Predictions of a model fitted to DFT for materials that may not exist (not simulated directly)

Q: What does ML-r2SCAN give for CrCoGe in Pnma?
A: The energy of cohesion is 4.15 eV atom⁻¹.

Q: What does ML-r2SCAN give for Ti7Pd2Au7 in Pn-3?
A: The energy of cohesion is 4.54 eV atom⁻¹.

Task: estimate the ML-r2SCAN result for Sr3Bi2Sn in Cmcm.
Answer: energy of cohesion 3.14 eV atom⁻¹

Q: What does ML-r2SCAN give for Rb2UPuO6 in Fm-3m?
A: The energy of cohesion is 5.74 eV atom⁻¹.

Task: estimate the ML-r2SCAN+rVV10 result for La6P5S in C2/m.
Answer: energy of cohesion 5.82 eV atom⁻¹

Q: What does ML-r2SCAN+rVV10 give for Sc2Pd in Fd-3m?
A: The energy of cohesion is 4.97 eV atom⁻¹.

Task: estimate the ML-r2SCAN result for Hf3Ti4Sb2As2N in P-6m2.
Answer: energy of cohesion 5.47 eV atom⁻¹

Task: estimate the ML-r2SCAN+rVV10 result for Ca6N3I2Cl in P-3m1.
Answer: energy of cohesion 4.24 eV atom⁻¹